| compound | symmetry | case | method | result |
|---|---|---|---|---|
| Ra2Sr4Cd3Bi3Sb3 | #36 | - | ML-r2SCAN and r2SCAN+rVV10 | optical permittivity ε_opt 12.1 |
| CsAlBiSb3 | Pnma | (103) surface | ML-r2SCAN+rVV10 | surface energy σ 0.44 J m⁻² |
| boron monoselenide | #166 | - | ML-r2SCAN+rVV10 | CBM effective mass 0.38 m₀ |
| AlHf2TaO8 | #3 | - | ML-DFT-HSE06 | optical permittivity ε_opt 4.17 |